Machine-learning estimates for known or invented materials (not calculations).

## Ba$_{3}$Zr$_{2}$In$_{3}$Ag$_{8}$Rh$_{3}$ in P6$_{3}$mc, neutral $\mathrm{V_{Ba}}$ center, μ_Ba at the Ba-rich limit
ML-r2SCAN results
defect formation energy: 2.62 eV

## Y$_{3}$Se$_{2}$ in P4/mbm
ML-vdW-DF-cx results
energy of formation: -1.47 eV per atom

## amorphous Al45Sr29Ti26 oxide
ML-r2SCAN+rVV10 results
remark: a learned potential made the glass
density: 3.66 g/cm³

## La$_{32}$Zr$_{3}$In$_{8}$Cu in P6$_{3}$/mmc
ML-r2SCAN results
predicted band gap: 0.00 eV

## CsCl (100) (Pm-3m) on a Bi$_{2}$S$_{3}$ (100) (Pnma) substrate
ML-r2SCAN+rVV10 with HSE06 band edges results
valence offset (film less substrate): -1.41 eV

## AmThZrTaO8 in P212121, (010) surface
ML-RPBE results
adsorption energy of O by RPBE: 1.57 eV

## Nd3FeO6 in R-3, interstitial O
ML-HSE06 results
remark: further charges may be stable; 4f levels left out
transition level above valence band (+1/0): 0.63 eV

## AlAs (100) (F-43m) on a CuGaTe$_{2}$ (110) (I-42d) substrate
ML-r2SCAN+rVV10 with HSE06 band edges results
valence offset (film less substrate): -0.72 eV

## Pt$_{2}$Ge/GaN (000-1) contact
ML-r2SCAN with HSE06 band edges results
remark: this method failed a lab check
electron barrier: 1.35 eV

## GaFe2As3 in Cc
ML-r2SCANh results
static permittivity: 17.8

## Sr$_{3}$YCo$_{2}$O$_{8}$ in Amm2
ML-r2SCAN+U results
predicted band gap: 0.00 eV

## SrSn(AlO3)2 in R-3
ML-r2SCANh results
static permittivity: 9.0

## Gd2AsO5 in P-1
ML-r2SCAN results
mean lattice thermal conductivity with one isotope of each element at 300 K by the Boltzmann equation in r2SCAN: 2.13 W/(m K)

## Ag$_{2}$GaBSe$_{4}$ in I-4, $\mathrm{Si_{Ga}}$ center, growth conditions giving the lowest defect formation energy
ML-r2SCAN with HSE06 band edges results
remark: further charges may be stable
formation energy with Fermi level in mid gap: 0.93 eV

## Li$_{6}$In$_{12}$Sn$_{13}$Au$_{5}$ in Amm2
ML-r2SCAN results
shear modulus: 18.3 GPa

## amorphous Zn-Si-W-O (cation ratio Zn:Si:W = 56:34:10)
ML-r2SCAN results
remark: a learned potential made the glass
static dielectric constant: 9.0